Estimates from a network trained on simulations for known or invented materials (not calculations):

| Formula | Symmetry | Theory | Surface energy [J/m2] |
|---|---|---|---|
| tetragonal YMnIr4(001) surface | No. 119 | ML-r2SCAN | 2.31 |
| monoclinic C2H5N5(010) surface | No. 14 | ML-r2SCAN+rVV10 | 0.19 |